The following values are all machine-learning estimates of the named functional's results, rather than calculations or measurements. Some random noise has been added.

The estimated HSE06 number for the binding energy (separated minus paired, all defects neutral) of the 1NN complex of an interstitial Pt atom with a single Nb atom replacing Y in bixbyite Y2O3 is about 1.60 eV.
The entry for the first-neighbour pair formed by the Pt_i defect and a vacancy left by a missing Zn atom in zinc-blende ZnSe (remark: all defects neutral) records the estimated HSE06 binding energy as 3.4 eV.
The short answer is that the estimated HSE06 pair binding energy for the S_i defect paired with one B atom in place of a host Si atom at nearest-neighbour distance in 3C-SiC (remark: all defects neutral) is 3.4 eV.
If you need the interface segregation energy for an interface between Cr and SiGe(110) containing Sb occupying one Si site (remark: an idealized interface), estimated r2SCAN gives -0.4 eV.
System: Y2O3 (Ia-3) with a single Fe atom replacing Y sitting right next to a single Cu interstitial; functional: estimated HSE06; pairing energy (isolated neutral defects minus neutral pair, positive if bound): 1.67 eV.
The pair stabilization energy (energy saved by combining two neutral defects into a neutral complex) obtained with estimated HSE06 for the O vacancy paired with Bi at a site normally held by O at nearest-neighbour distance in rutile SnO2 is 1.78 eV.
The estimated HSE06 result for the binding energy (drop in energy from two distant neutral defects to one neutral pair) of Sb substituting for Al immediately neighbouring Si occupying one Al site in θ-Al2O3 is 1.2 eV.
The binding energy (cost of moving the two defects far apart, all species neutral) that estimated HSE06 assigns to the Zr_i defect adjacent to Pd at a site normally held by Si in SiGe is 2.2 eV.
